Estimated by a model fitted to DFT

ML-HSE06 run on baddeleyite (zirconium(IV) oxide), Be_Zr-Cu_Zr (remark: shallow levels aren't counted) finished: (2-/3-) triple acceptor level above the valence band = 1.91 eV
surrogate r2SCAN run on 4H-carborundum, vacancy-assisted diffusion of substitutional Mo on Si sites, charge state -2 finished: migration barrier = 3.93 eV
ML-estimated HSE06 run on hafnium(IV) oxide (#29), Fe_i-Ni_i (remark: shallow levels aren't counted) finished: (0/-) acceptor level below the conduction band = 0.83 eV
ML-estimated HSE06 run on β-gallium sesquioxide, Mo_Ga-Fe_i (remark: shallow levels aren't counted) finished: (3+/2+) triple donor level above the valence band = 1.75 eV
ML-estimated HSE06 run on indium gallium zinc oxide (#10), Ga_Zn-Ti_In, ordered alloy structure finished: pair binding energy for neutral pair from neutral constituents (isolated defects minus complex) = -0.29 eV
ML-HSE06 run on zinc-blende gallium monoarsenide, Hf_Ga-N_As finished: pair binding energy for Hf_Ga⁺ + N_As⁰ + 2 e⁻ ⇌ (Hf_Ga-N_As)⁻ (isolated defects minus complex) = 0.56 eV
ML-HSE06 run on α-Al2O3 (R-3c), interstitial Co next to interstitial Ni (remark: shallow levels aren't counted) finished: (2+/+) double donor level above the valence band = 3.81 eV
ML-estimated HSE06 run on bixbyite In2O3 (Ia-3), Nb on In's site next to a vacancy of In finished: pair binding energy for Nb_In²⁺ + V_In⁺ ⇌ (Nb_In-V_In)³⁺ (isolated defects minus complex) = 0.28 eV
ML-HSE06 run on C (Fd-3m), interstitial Mn next to interstitial Mn (remark: shallow levels aren't counted) finished: (3+/2+) triple donor level below the conduction band = 4.85 eV
ML-predicted HSE06 run on wurtzite gallium mononitride (#186), C_Ga-Ca_Ga finished: pair binding energy for p-type limit, EF = Ev (isolated defects minus complex) = 1.33 eV
surrogate HSE06 run on zirconium(IV) silicate (#141), Cd_Si-Na_i finished: pair binding energy for Cd_Si⁻ + Na_i⁺ ⇌ (Cd_Si-Na_i)⁰ (isolated defects minus complex) = 0.79 eV
ML-HSE06 run on HfZrO4 (Pc), Be on Zr's site next to Zn on Hf's site, an ordered alloy (remark: shallow levels aren't counted) finished: (2+/+) double donor level above the valence band = 0.41 eV
estimated HSE06 run on diamond cubic elemental silicon (#227), Se_Si-Mn_i finished: pair binding energy for Se_Si⁰ + Mn_i⁰ ⇌ (Se_Si-Mn_i)⁰ (isolated defects minus complex) = 1.05 eV
ML-predicted HSE06 run on BN (F-43m), F on N's site next to S on N's site (remark: shallow levels aren't counted) finished: (3+/2+) triple donor level above the valence band = 2.49 eV
estimated r2SCAN run on zinc-blende gallium monophosphide, interstitial vanadium diffusion, charge state +1 finished: migration barrier = 1.07 eV